Rough figures, taken from calculations and perturbed at random.

For 1L-PbBi<sub>2</sub>Te<sub>4</sub>/1L-tin disulfide (remark: this method failed a lab check: barrier for holes), the hole barrier from the lower sheet into the upper at the approximate r2SCAN+rVV10 with HSE06 band edges level of theory is about -2.0 eV.
The hole barrier from the lower sheet into the upper obtained with approximate r2SCAN+rVV10 with HSE06 band edges for 1L-magnesium hydroxide/1L-tin disulfide (remark: unreliable, as it has next to no gap; this method failed a lab check: barrier for holes) is -1.61 eV.
Result for 1L-carbon monofluoride/1L-hafnium nitride bromide (remark: this method failed a lab check: barrier for holes), approximate r2SCAN+rVV10 with HSE06 band edges level, hole barrier from the lower sheet into the upper: 2.2 eV.
Approximate r2SCAN+rVV10 with HSE06 band edges puts the hole barrier from the lower sheet into the upper for 1L-bismuth oxychloride/1L-tin disulfide (remark: this method failed a lab check: barrier for holes) at 0.9 eV.
Property: hole barrier from the lower sheet into the upper; system: PtSSe on HfSe2 (remark: this method failed a lab check: barrier for holes); approximate r2SCAN+rVV10 with HSE06 band edges value: 0.63 eV.
For the hole barrier from the lower sheet into the upper of 1L-bismuth telluroiodide/1L-hafnium nitride chloride (remark: this method failed a lab check: barrier for holes), approximate r2SCAN+rVV10 with HSE06 band edges yields about -0.75 eV.
For the hole barrier from the lower sheet into the upper for 1L-hafnium trisulfide/1L-hafnium disulfide (remark: this method failed a lab check: barrier for holes), the approximate r2SCAN+rVV10 with HSE06 band edges value is -0.70 eV.
We report the approximate r2SCAN+rVV10 with HSE06 band edges hole barrier from the lower sheet into the upper for GeBi2Te4 on PtS2 (remark: this method failed a lab check: barrier for holes) as about -1.8 eV.
Entry for 1L-phosphorene/1L-tin diselenide (remark: unreliable, as it has next to no gap; this method failed a lab check: barrier for holes): approximate r2SCAN+rVV10 with HSE06 band edges hole barrier from the lower sheet into the upper = about -0.73 eV.
